Crystal	Symmetry	Theory	Result
TaTiScO6	P42nm	ML-HSE06	electronic permittivity 4.95
CuH10C10P2O2Br	P1	ML-HSE06	electronic permittivity 3.10
Al4Po3TeF4	P4/nmm	ML-r2SCAN	electronic permittivity by r2SCAN 6.54
In2GeS4	I-4	ML-r2SCAN	electronic permittivity by r2SCAN 6.72
NiFe2O4 (NFO)	R-3	ML-r2SCAN	electronic permittivity 5.78
HgCu2HfSrAsO7	P-1	ML-HSE06	electronic permittivity 4.35
SrI2·6H2O	P321	ML-r2SCAN	electronic permittivity 2.76
Mo2CaMgO8	I-4m2	ML-HSE06	electronic permittivity 3.24
Er3O2Cl5	Pnma	ML-r2SCAN	electronic permittivity 3.59
CsSbTe2	R3m	ML-r2SCAN and r2SCAN+rVV10	electronic permittivity 12.0
BeRuZrSi	P21	ML-HSE06	electronic permittivity 18.7
Zr2HfO6	P-1	ML-r2SCAN	electronic permittivity 4.71
MoCs3F6	Fm-3m	ML-HSE06	electronic permittivity 2.23
HgZn2BeTe4	P-42m	ML-r2SCAN+rVV10 and HSE06	electronic permittivity 8.0
YTlP4O12	C2/c	ML-r2SCAN	electronic permittivity 2.77
BaZnO2 (barium zincate)	P3121	ML-r2SCAN	electronic permittivity by r2SCAN 3.88
CrBiO4F	P21/c	ML-HSE06	electronic permittivity 4.25
C12H10CoN2O6	C2/c	ML-HSE06	electronic permittivity 2.91
NbCu2LiS4	P-42m	ML-r2SCAN	electronic permittivity by r2SCAN 4.88
Sn2Sr2TeN3	P213	ML-r2SCAN	electronic permittivity by r2SCAN 7.40
KBaGaSeO6	F-43m	ML-r2SCAN	electronic permittivity by r2SCAN 5.02
CdAl4As4O	R3m	ML-r2SCAN	electronic permittivity by r2SCAN 7.64
Ti2AlNaO6	P21/m	ML-PBE0	electronic permittivity 3.54
TiHf2O5	P21/c	ML-HSE06	electronic permittivity 5.64
Cs2Zn3F8	P42/mnm	ML-HSE06	electronic permittivity 2.30
Mo3BiFe2Ba2KO16	P21	ML-HSE06, on the structure from r2SCAN+U	electronic permittivity 3.81
Ag3PS3	P21/c	ML-r2SCAN	electronic permittivity 7.03
Ag2BaGeS4	I222	ML-r2SCAN	electronic permittivity by r2SCAN 5.91
K2C2O4 (dipotassium oxalate)	P21/c	ML-HSE06	electronic permittivity 2.24
MnCoAs2F15	P21	ML-HSE06	electronic permittivity 2.07
V9MgHf8Ca14O48	P-4	ML-r2SCAN+U and HSE06	electronic permittivity 4.58
Ca2Li2Cs4Ge2O9	P1	ML-r2SCAN	electronic permittivity by r2SCAN 3.01